compound, symmetry, theory, electrical resistivity at 300 K [micro-ohm cm]
Sn4Ag4La3, #12, ML-DFT-r2SCAN, 42
La3Ir4, R-3, ML-DFT-r2SCAN, 177
Y2Ta2N3, #12, ML-DFT-r2SCAN, 43
SnInPd, #216, ML-DFT-r2SCAN, 8
Mn3Ga4SnIr6Pt2, P1, ML-DFT-PBEsol, 41
NiSc15, #221, ML-DFT-PBEsol, 146
Cd7Nb8Na, #141, ML-DFT-r2SCAN, 38
Be2Pt3, #164, ML-DFT-r2SCAN, 4.0
Sn4RhCo, #123, ML-DFT-r2SCAN, 15
Na3Al3IrPd16, R-3m, ML-DFT-PBEsol, 34
HoHfB4, R-3m, ML-DFT-r2SCAN, 9
AlGa2Pt, Pm-3m, ML-DFT-PBEsol, 17